Surrogate-model predictions

ML-HSE06 run on α-Al2O3, substitutional Nb on the Al site adjacent to Ti substituting for Al (remark: shallow levels aren't counted) finished: energy of the +3/+2 transition above the valence band top = 3.14 eV
ML-HSE06 run on low quartz (SiO2), Cu on Si's site next to N on O's site (remark: shallow levels aren't counted) finished: transition level above valence band (0/-1) = 2.56 eV
ML-HSE06 run on polar orthorhombic HfO2, extra F atom between lattice sites adjacent to substitutional Mo on the Hf site (remark: shallow levels aren't counted) finished: (-1/-2) level measured from the valence band maximum = 4.67 eV
ML-estimated HSE06 run on Hf0.5Zr0.5O2 in hafnia's polar orthorhombic form, with Hf and Zr in alternate (001) planes, nearest-neighbour pair of a single Cu interstitial and Ge at a site normally held by Zr (remark: shallow levels aren't counted) finished: transition level above valence band (+3/+2) = 0.56 eV